Within ML-r2SCAN+rVV10, the orthorhombic V₆Si₅ (110)/cubic BaO (100) interface (remark: this method failed a lab check) is found to have an ideal work of separation of 1.3 J m-2.